Estimates, from a fitted model

Hi all, just a reminder that the ML-estimated melting temperature of HgAlI4Br is 540 K.

Hi all, just a reminder that the ML-estimated melting temperature of Sn4O is 1200 K.